Estimates, from a fitted model

Columns: ML-estimated electron effective mass [m₀]; ML-estimated formation energy [eV/atom]; ML-estimated bulk modulus [GPa]; ML-estimated highest Γ-point phonon frequency [cm-1]
RbCaAs is 0.221 -1.0 25.7 215
iron monochloride is 4.11 -0.8 32.6 294
Ce3Tl9Ga4PbS16 is 1.94 -1.0 34.2 383
RbDySe2 is 0.53 -2.0 39.8 178
InGaMg3O6 is 0.333 -2.6 153 689
GeC2N4 is 1.29 0.21 30.6 2243
Sr3SbP is 0.368 -1.2 39.0 213
CaGa6Hg3Se12S is 0.148 -0.74 40.5 333